Estimates from a network trained on simulations for real and hypothetical materials

orthorhombic C$_6$H$_6$NNaO$_3$S (Pnma, orthorhombic) was studied in ML-r²SCAN+rVV10, where its K$_0$ equals 18.0 GPa. In$_x$Ga$_{1-x}$P (x = 0.5)/MgS (substrate: Hg$_{0.0625}$Mg$_{0.9375}$S(110)) was studied in ML-HSE06+SOC (remark: this method failed a lab check), where its VBM of In$_{0.5}$Ga$_{0.5}$P relative to MgS equals 2.09 eV. Within ML-HSE06, tetragonal lanthanum silver zinc fluoride (LaAgZnF$_6$) (P4$_2$nm, tetragonal) is found to have a high-frequency relative permittivity of 2.31. rhombohedral vanadium palladium antimonide (VPd$_6$Sb) (R$\bar{3}$m, rhombohedral) was studied in ML-r2SCAN, where its modulus of elasticity in shear equals 48.9 GPa.